* crystalline Ru3Ti on amorphous ZrO2 with 4.5 O/nm² between them: ML-DFT (r2SCAN) (remark: a learned potential made the glass) work of separation with slabs frozen at the interface geometry 3.41 J/m²
* amorphous ZrO2 with a CdMo overlayer: ML-DFT (r2SCAN) (remark: a learned potential made the glass) work of separation with slabs frozen at the interface geometry 0.79 J/m²
* amorphous ZrO2 with a crystalline CuN overlayer: ML-DFT (r2SCAN) (remark: a learned potential made the glass) work of separation with slabs frozen at the interface geometry 1.50 J/m²
* amorphous Al2O3 with a crystalline TaAlC2 overlayer, with 7 interfacial O atoms per nm²: ML-DFT (r2SCAN) (remark: a learned potential made the glass) work of separation with slabs frozen at the interface geometry 1.91 J/m²
* AlSb on amorphous SiO2: ML-DFT (r2SCAN) (remark: a learned potential made the glass) work of separation with slabs frozen at the interface geometry 0.77 J/m²
* crystalline Hf3TiC4 on amorphous HfSiO4: ML-DFT (r2SCAN) (remark: a learned potential made the glass) work of separation with slabs frozen at the interface geometry 1.25 J/m²
* amorphous Al2O3 with a TcSi3 overlayer: ML-DFT (r2SCAN) (remark: a learned potential made the glass) work of separation with slabs frozen at the interface geometry 1.33 J/m²
* crystalline TiN on amorphous HfO2: ML-DFT (r2SCAN) (remark: a learned potential made the glass) work of separation with slabs frozen at the interface geometry 1.80 J/m²
* amorphous HfSiO4 with a CaIr overlayer: ML-DFT (r2SCAN) (remark: a learned potential made the glass) work of separation with slabs frozen at the interface geometry 2.05 J/m²
* crystalline Mo3WC4 on amorphous HfSiO4: ML-DFT (r2SCAN) (remark: a learned potential made the glass) work of separation with slabs frozen at the interface geometry 0.74 J/m²
* amorphous ZrO2 with a Mo3Au overlayer, with 2 interfacial O atoms per nm²: ML-DFT (r2SCAN) (remark: a learned potential made the glass) work of separation with slabs frozen at the interface geometry 2.70 J/m²
* amorphous Al2O3 with a BaSi overlayer: ML-DFT (r2SCAN) (remark: a learned potential made the glass) work of separation with slabs frozen at the interface geometry 1.77 J/m²
* amorphous Al2O3 with a V3Ir overlayer: ML-DFT (r2SCAN) (remark: a learned potential made the glass) work of separation with slabs frozen at the interface geometry 2.72 J/m²
* amorphous ZrO2 with a crystalline IrMo overlayer, with 2 interfacial O atoms per nm²: ML-DFT (r2SCAN) (remark: a learned potential made the glass) work of separation with slabs frozen at the interface geometry 3.13 J/m²
* amorphous ZrO2 with a crystalline Au3V overlayer: ML-DFT (r2SCAN) (remark: a learned potential made the glass) work of separation with slabs frozen at the interface geometry 1.56 J/m²
* amorphous ZrO2 with a GaTi overlayer: ML-DFT (r2SCAN) (remark: a learned potential made the glass) work of separation with slabs frozen at the interface geometry 2.59 J/m²
* amorphous Al2O3 with a Ti3Lu overlayer: ML-DFT (r2SCAN) (remark: a learned potential made the glass) work of separation with slabs frozen at the interface geometry 4.05 J/m²
* amorphous ZrO2 with a crystalline Ru3WC4 overlayer, with 4.5 interfacial O atoms per nm²: ML-DFT (r2SCAN) (remark: a learned potential made the glass) work of separation with slabs frozen at the interface geometry 2.96 J/m²
* amorphous SiO2 with a Sr3Pt overlayer: ML-DFT (r2SCAN) (remark: a learned potential made the glass) work of separation with slabs frozen at the interface geometry 2.36 J/m²
* amorphous HfO2 with a largely disordered AgRh overlayer, with 4.5 interfacial O atoms per nm²: ML-DFT (r2SCAN) (remark: a learned potential made the glass) work of separation with slabs frozen at the interface geometry 2.44 J/m²
* amorphous HfO2 with a crystalline Nb3AlN4 overlayer: ML-DFT (r2SCAN) (remark: a learned potential made the glass) work of separation with slabs frozen at the interface geometry 2.37 J/m²
* amorphous HfO2 with an IrCo overlayer: ML-DFT (r2SCAN) (remark: a learned potential made the glass) work of separation with slabs frozen at the interface geometry 2.15 J/m²
* Ta3Hf on amorphous ZrO2 with 4.5 O/nm² between them: ML-DFT (r2SCAN) (remark: a learned potential made the glass) work of separation with slabs frozen at the interface geometry 3.63 J/m²
* amorphous ZrO2 with a W3Co overlayer: ML-DFT (r2SCAN) (remark: a learned potential made the glass) work of separation with slabs frozen at the interface geometry 3.15 J/m²